Machine-learning estimates, not calculations

compound	functional	remark	W_sep [J m⁻²]
Rh (111)–fluorite-structured NiSi2 (111) interface	ML-r²SCAN+rVV10	this method has passed no lab check, and failed one on pairs that react	4.29
I-42d CaGeN2(110) on P63mc CdSe(11-20)	ML-r²SCAN+rVV10	-	0.89
cubic ScPt (111)/face-centered cubic Rh (111)	ML-r²SCAN+rVV10	-	3.72
Im-3m W(100) on Fm-3m Rh(100)	ML-r²SCAN+rVV10	-	5.87
hexagonal Pd2Ge (10-10)/bct In (101)	ML-r²SCAN+rVV10	-	2.06
R-3m Ba3V2O8(01-12) on Pnma CaZrO3(100)	ML-r²SCAN+rVV10	-	1.23
Pb (001)–monazite-structured LaPO4 (001) interface	ML-r²SCAN+rVV10	this method failed a lab check: a work of adhesion's change between two substrates	0.38
hexagonal MoP (10-11)/cubic La (111)	ML-r²SCAN+rVV10	-	3.15